Estimates from a network trained on simulations for known or invented materials (not simulated directly).

We ran ML-r²SCAN+rVV10 with HSE06 band edges on NdSe(100) on top of RbAu(110) (remark: this method failed a lab check; 4f levels left out) and found that its hole Schottky barrier is 0.7 eV.
When Fd-3m TiW(100) [bcc (100)] on Cm AlGa3N4(010) [wurtzite (11-20)] is calculated with ML-r²SCAN+rVV10 with HSE06 band edges (remark: this method failed a lab check), the hole Schottky barrier is 2.6 eV.
We ran ML-r²SCAN+rVV10 with HSE06 band edges on Au(111) on top of LaCuO$_2$(01$\bar{1}$2) (remark: this method failed a lab check) and found that its hole Schottky barrier is 1.6 eV.
When P-6m2 NbN(10-10) on I-42d ZnSnSb2(110), fit 3 is calculated with ML-r²SCAN+rVV10 with HSE06 band edges (remark: this method failed a lab check), the hole Schottky barrier is 0.1 eV.
When Cr$_5$B$_3$(112) on top of GaAs(110) is calculated with ML-r²SCAN+rVV10 with HSE06 band edges (remark: this method failed a lab check), the hole Schottky barrier is 0.8 eV.
When Fm-3m Au(111) on P-4m2 Si3Ge(110) [diamond structure (100)] is calculated with ML-r²SCAN+rVV10 with HSE06 band edges (remark: this method failed a lab check), the hole Schottky barrier is 0.3 eV.
We ran ML-r²SCAN+rVV10 with HSE06 band edges on Mg(0001) on top of CuAlTe$_2$(001) (remark: this method failed a lab check) and found that its hole Schottky barrier is 0.7 eV.
When Fd-3m TiW(100) [bcc (100)] on I-4 InPS4(100) is calculated with ML-r²SCAN+rVV10 with HSE06 band edges (remark: this method failed a lab check), the hole Schottky barrier is 1.8 eV.
We ran ML-r²SCAN+rVV10 with HSE06 band edges on rock-salt NbN(100) on top of trigonal SiO$_2$(01$\bar{1}$1) (remark: this method failed a lab check) and found that its hole Schottky barrier is 4.9 eV.
When YB$_{12}$(110) on top of LaAsTe(001) is calculated with ML-r²SCAN+rVV10 with HSE06 band edges (remark: this method failed a lab check), the hole Schottky barrier is 0.4 eV.
We ran ML-r²SCAN+rVV10 with HSE06 band edges on RhTe(10$\bar{1}$1) on top of GaSb(110) (remark: this method failed a lab check) and found that its hole Schottky barrier is 0.1 eV.
When Mo$_2$N(101) on top of CoAl$_2$O$_4$(110) is calculated with ML-r²SCAN+rVV10 with HSE06 band edges (remark: this method failed a lab check), the hole Schottky barrier is 2.5 eV.
We ran ML-r²SCAN+rVV10 with HSE06 band edges on Ta$_2$C(0001) on top of CuGaS$_2$(110) (remark: this method failed a lab check) and found that its hole Schottky barrier is 1.6 eV.
We ran ML-r²SCAN+rVV10 with HSE06 band edges on PtSi(101) on top of cubic CuI(110) (remark: this method failed a lab check) and found that its hole Schottky barrier is 0.7 eV.
When MgAg(100) on top of AlP(100) is calculated with ML-r²SCAN+rVV10 with HSE06 band edges (remark: this method failed a lab check), the hole Schottky barrier is 1.6 eV.
When ZrRh$_3$(110) on top of cubic GaN(110) is calculated with ML-r²SCAN+rVV10 with HSE06 band edges (remark: this method failed a lab check), the hole Schottky barrier is 1.9 eV.